Estimates from a network trained on simulations for known or invented materials (not simulated directly):

LiYAs2O7 [P1] was studied in ML-r²SCAN+U, where its E_form equals -2.24 eV/atom.

Sc2Mn2Nb4O15 [P-3c1] was studied in ML-r²SCAN+U, where its E_form equals -3.05 eV/atom.